Rough figures, taken from calculations and perturbed at random

Within approximate HSE06, Sn at a Hf site beside S at an O site in monoclinic HfO2 (remark: a level of S_O–Sn_Hf may be missing) is found to have a +4/+2 charge-state transition energy above the VBM of 2.31 eV.
N substituting for O and B substituting for Si on neighbouring sites in hafnon (HfSiO4) was studied in approximate HSE06 (remark: B_Si–N_O(+1) has rearranged away from the named sites), where its transition level above valence band (+3/+1) equals 1.53 eV.